Learned estimates of DFT results for known or invented materials.

Within ML-r²SCAN, amorphous Mo58Ga42 oxide (remark: a learned potential made the glass) is found to have a dielectric constant κ (static) of 9.9.

Within ML-r²SCAN, Hf$_{0.87}$Ta$_{0.06}$Si$_{0.07}$O$_{2.03}$ glass (remark: a learned potential made the glass) is found to have a dielectric constant κ (static) of 17.9.

amorphous As28Ge23Te49 was studied in ML-r²SCAN (remark: a learned potential made the glass), where its dielectric constant κ (static) equals 21.8.

Within ML-r²SCAN, amorphous Pt53Si35Ta12 oxynitride with 38% N (remark: a learned potential made the glass) is found to have a dielectric constant κ (static) of 13.5.

Nb$_{0.43}$In$_{0.11}$B$_{0.46}$ glass was studied in ML-r²SCAN (remark: a learned potential made the glass), where its dielectric constant κ (static) equals 17.8.

Within ML-r²SCAN, Ga$_{0.41}$Nb$_{0.38}$Zr$_{0.21}$O$_{1.985}$ glass (remark: a learned potential made the glass) is found to have a dielectric constant κ (static) of 17.2.

Within ML-r²SCAN, amorphous Ba96Zn4 oxide (remark: a learned potential made the glass) is found to have a dielectric constant κ (static) of 17.9.

Within ML-r²SCAN, amorphous Hf48Ge31Si21 oxide (remark: a learned potential made the glass) is found to have a dielectric constant κ (static) of 10.6.

Within ML-r²SCAN, Ge$_{0.35}$Te$_{0.37}$Se$_{0.08}$S$_{0.2}$ glass (remark: a learned potential made the glass) is found to have a dielectric constant κ (static) of 17.5.

W$_{0.02}$Te$_{0.06}$Se$_{0.92}$ glass was studied in ML-r²SCAN (remark: a learned potential made the glass), where its dielectric constant κ (static) equals 9.7.

amorphous P10As3Se87 was studied in ML-r²SCAN (remark: a learned potential made the glass), where its dielectric constant κ (static) equals 9.2.

SnO$_{x}$N$_{y}$ glass (O:N = 7:93) was studied in ML-r²SCAN (remark: a learned potential made the glass), where its dielectric constant κ (static) equals 19.3.

Within ML-r²SCAN, BTiAlO$_{x}$N$_{y}$ glass (B:Ti:Al = 70:27:3, O:N = 56:44) (remark: a learned potential made the glass) is found to have a dielectric constant κ (static) of 9.5.

Sr$_{0.43}$In$_{0.32}$Al$_{0.25}$O$_{1.285}$ glass was studied in ML-r²SCAN (remark: a learned potential made the glass), where its dielectric constant κ (static) equals 12.7.

Zr$_{0.32}$La$_{0.25}$Hf$_{0.23}$Ti$_{0.2}$O$_{1.875}$ glass was studied in ML-r²SCAN (remark: a learned potential made the glass), where its dielectric constant κ (static) equals 23.4.

Within ML-r²SCAN, amorphous Sb29Ge14Se57 (remark: a learned potential made the glass) is found to have a dielectric constant κ (static) of 20.5.

ZnYO$_{x}$N$_{y}$ glass (Zn:Y = 61:39, O:N = 50:50) was studied in ML-r²SCAN (remark: a learned potential made the glass), where its dielectric constant κ (static) equals 18.1.

ZrO$_{x}$N$_{y}$ glass (O:N = 78:22) was studied in ML-r²SCAN (remark: a learned potential made the glass), where its dielectric constant κ (static) equals 27.1.

LuNbHfO$_{x}$N$_{y}$ glass (Lu:Nb:Hf = 50:30:20, O:N = 50:50) was studied in ML-r²SCAN (remark: a learned potential made the glass), where its dielectric constant κ (static) equals 22.9.

Within ML-r²SCAN, Ti$_{0.72}$Mg$_{0.28}$O$_{1.72}$ glass (remark: a learned potential made the glass) is found to have a dielectric constant κ (static) of 24.9.

Within ML-r²SCAN, Ti$_{0.58}$La$_{0.28}$P$_{0.14}$O$_{1.93}$ glass (remark: a learned potential made the glass) is found to have a dielectric constant κ (static) of 22.1.

Within ML-r²SCAN, amorphous Al83Co17 oxynitride with 25% N (remark: a learned potential made the glass) is found to have a dielectric constant κ (static) of 9.9.

Sn$_{0.76}$N$_{0.15}$O$_{0.09}$ glass (2.475 g/cm3) was studied in ML-r²SCAN (remark: a learned potential made the glass), where its dielectric constant κ (static) equals 23.2.

Within ML-r²SCAN, Hf$_{0.67}$Ge$_{0.33}$O$_{2}$ glass (remark: a learned potential made the glass) is found to have a dielectric constant κ (static) of 14.6.

amorphous Nb25Se46S29 was studied in ML-r²SCAN (remark: a learned potential made the glass), where its dielectric constant κ (static) equals 13.5.

Within ML-r²SCAN, amorphous Zr43Ti36Hf21 oxide (remark: a learned potential made the glass) is found to have a dielectric constant κ (static) of 24.3.

Within ML-r²SCAN, amorphous Ge18Si33Te49 (remark: a learned potential made the glass) is found to have a dielectric constant κ (static) of 15.3.

Within ML-r²SCAN, Sn$_{0.64}$Mg$_{0.27}$W$_{0.09}$O$_{1.82}$ glass (remark: a learned potential made the glass) is found to have a dielectric constant κ (static) of 14.0.

amorphous Al48Zr39Hf8Ti5 oxide was studied in ML-r²SCAN (remark: a learned potential made the glass), where its dielectric constant κ (static) equals 16.1.

Within ML-r²SCAN, Ti$_{0.53}$Ba$_{0.47}$O$_{1.53}$ glass (remark: a learned potential made the glass) is found to have a dielectric constant κ (static) of 16.3.

Bi$_{0.33}$Te$_{0.31}$Al$_{0.24}$W$_{0.12}$O$_{1.835}$ glass was studied in ML-r²SCAN (remark: a learned potential made the glass), where its dielectric constant κ (static) equals 17.7.

Co$_{0.22}$Si$_{0.15}$B$_{0.3}$H$_{0.33}$ glass (2.051 g/cm3) was studied in ML-r²SCAN (remark: a learned potential made the glass), where its dielectric constant κ (static) equals 13.6.